At the ML-r2SCAN level, Y4Ge3O4 (space group P4/nmm) shows an elastic shear modulus of 41.7 GPa.

At the ML-r²SCAN+rVV10 level, Pm-3m CsBr(110) on P63/mmc CuS(0001) (remark: this method failed a lab check) shows a work of interfacial separation of 0.49 J/m2.

At the ML-r2SCAN level, YKTe2 (space group R-3m) shows a high-frequency dielectric constant ε∞ (r2SCAN) of 5.83.

According to ML-r2SCAN, HfGdRbO4 (space group P-42_1m) has an electron effective mass of 0.72 m0.

At the ML model of a dielectric-dependent hybrid + spin-orbit coupling level, KTa0.25Sb0.75O3/LaAlO3 on BiAlO3(001) (remark: this method failed a lab check) shows a hole barrier from KTa0.25Sb0.75O3 into LaAlO3 of -0.75 eV.

At the ML-r²SCAN with hybrid band edges level, an amorphous Al0.5Ge0.5O1.5N0.17/4H-SiC stack (remark: a learned potential made the glass; this method failed a lab check) shows an electron barrier from 4H-SiC into Al0.5Ge0.5O1.5N0.17 of 0.16 eV.

According to ML-r²SCAN+rVV10 with HSE06 band edges, the tetragonal Cu2HgGeS4(001)/tetragonal hafnium oxide (001) interface has a hole barrier from Cu2HgGeS4 into HfO2 of 3.88 eV.

According to ML-HSE06 + spin-orbit coupling, the gallium arsenide–Al0.125Ga0.875As0.5P0.5 heterointerface on a (001) In0.25Al0.75As substrate (remark: this method failed a lab check) has a hole barrier from GaAs into Al0.125Ga0.875As0.5P0.5 of 0.18 eV.

At the ML-r2SCAN level, glassy W0.61Hf0.39O1.501N0.739 (remark: a learned potential made the glass) shows a low-frequency dielectric constant of 17.9.

According to ML-r2SCAN, GaAg3SiO5 (space group Cc) has a total (electronic + ionic) dielectric constant of 10.3.

At the ML-r²SCAN+rVV10 level, amorphous Mg62Ta38 oxide (remark: a learned potential made the glass) shows a formation energy per atom (E_form) of -3.02 eV atom⁻¹.

According to ML-r²SCAN+rVV10 with HSE06 band edges, monolayer Sb2Te3 on Pb(110) (remark: this method failed a lab check) has an Ec − EF at the interface of -0.25 eV.

At the ML-HSE06 level, Ba4Sb2O9 (space group P-3m1) shows a high-frequency dielectric constant of 3.59.

According to ML-r2SCAN, PrYO3 (space group R-3c) has an average lattice thermal conductivity κL at 300 K without isotope scattering (Boltzmann transport equation, r2SCAN) of 1.89 W/m·K.

According to ML-HSE06, GaBiO2Se (space group P4mm) has an estimated Eg of 1.77 eV.

According to an ML model of a dielectric-dependent hybrid + spin-orbit coupling, the PbTi0.75Hf0.25O3–strontium stannate heterointerface on a (001) BiYO3 substrate (remark: this method failed a lab check) has an electron barrier from PbHf0.25Ti0.75O3 into SrSnO3 of 0.03 eV.

According to ML-HSE06, CaCrP2O8(1 1 -1) (space group C2/m) (from the bulk band edges) has a valence band maximum below the vacuum level of 8.77 eV.

According to ML-r²SCAN+rVV10, the antimony(0001)/tungsten diselenide monolayer junction has an unrelaxed W_sep of 0.26 J/m2.

According to ML-PBEsol + spin-orbit coupling, CrPu2Se4 (space group R-3m) has an electron-phonon resistivity at 300 K of 144 μΩ·cm.

According to an ML model of a dielectric-dependent hybrid + spin-orbit coupling, the LaLu0.5Ga0.5O3–lead metastannate heterointerface on a (001) Ba0.5Ca0.5Zr0.25Hf0.75O3 substrate (remark: this method failed a lab check) has a hole barrier from LaGa0.5Lu0.5O3 into PbSnO3 of -0.28 eV.

At the ML-r²SCAN+rVV10 level, glassy 73.2SnO2–17.5ZnO–4.9In2O3–4.4Ga2O3 (mol%) (remark: a learned potential made the glass) shows a formation energy per atom (E_form) of -1.75 eV atom⁻¹.

At the ML-r²SCAN+rVV10 level, C14H12Br4 (space group P-1) shows an effective mass of a hole (m*h) of 4.3 m0.

At the ML-r²SCAN+U level, Bi and Sc on each other's sites in BiFe14ScBa3O21 (space group C2) (charge: 0) shows a formation energy of a close antisite pair of 1.00 eV.

According to an ML model of a dielectric-dependent hybrid + spin-orbit coupling, the strontium stannate–Y0.5La0.5LuO3 heterointerface on a (001) Sr0.5Pb0.5Zr0.5Sn0.5O3 substrate (remark: this method failed a lab check) has an electron barrier from SrSnO3 into La0.5Y0.5LuO3 of 3.39 eV.

According to ML-r²SCAN+rVV10 with HSE06 band edges, an orthorhombic ruthenium diboride (110)/hexagonal magnesium boron nitride (10-10) Schottky contact (remark: this method failed a lab check) has an Ec − EF at the interface of 1.06 eV.

According to ML-HSE06 on a learned potential's paths, aluminum diffusion via vacancies in Al5C3N (space group P6_3mc) (ion charge: 3, path: the easiest) has a migration barrier Em of 1.42 eV.

According to ML-r2SCAN, glassy Ta43La12Se45 (remark: a learned potential made the glass) has a low-frequency dielectric constant of 19.5.

At the ML-r2SCAN level, Bi12Cr2Mn4Sc3 (space group P-1) shows an estimated Eg of 0.00 eV.

At the ML-r2SCAN level, amorphous hafnium oxide covered by Ag3Y (remark: a learned potential made the glass; this method failed a lab check) shows an effective work function (EWF) of 3.48 eV.

At the ML-HSE06 level, WSn2Hf3Sr2S12 (space group P-1) shows an estimated Eg of 1.11 eV.

At the ML-r²SCAN+rVV10 with HSE06 band edges level, a nitrogen dopant on a sulfur site in ScAgP2S6 (space group P-31c) (in the growth regime where the defect forms most readily) (remark: further charges may be stable) shows a defect formation enthalpy with the Fermi energy at midgap of 1.41 eV.

According to ML-r²SCAN+U, Mn2NbTa3O12 (space group Pm) has a ΔEf of -2.90 eV atom⁻¹.